These calculated values have been blurred a little, so none is exact.

Method: approximate DFT (r2SCAN); property: energy barrier for three-dimensional migration; structure: W_i diffusion in ZnSe (zinc selenide) (q = +3, unpaired electrons: 3); value: 1.92 eV.
The approximate r²SCAN+rVV10 with HSE06 band edges value of the conduction band offset E_c(HoNiSb) − E_c(CaPtO3) for F-43m HoNiSb(100) on Cmcm CaPtO3(011) (remark: 4f levels left out) is about -1.25 eV.
If you need the valence band offset E_v(RbPrSe2) − E_v(ZrMo2O8) for RbPrSe2 (0001) (R-3m) on top of ZrMo2O8 (20-1) (C2/c) (remark: 4f levels left out), approximate r²SCAN+rVV10 with HSE06 band edges gives about 3.96 eV.
We report the approximate r²SCAN with HSE06 band edges Φ_Bp for the LaIr5–InP (110) interface (remark: this method failed its lab check) as 1.72 eV.
Method: approximate PBE0; property: binding energy E_b ((Al_Si-V_O)′′ from Al_Si′ + V_O′, energy cost of separating the pair); structure: a nearest-neighbor Al_Si–V_O pair in zircon-type ZrSiO4; value: -0.46 eV.
The migration barrier along [0 1 0] that approximate hybrid DFT (HSE06) assigns to diffusion of the Be_Al-V_Al complex in θ-Al2O3 (q = -4) (remark: The guest and the vacancy have formal charges of one sign, so they may repel, and be kept together only by the definition) is about 2.3 eV.
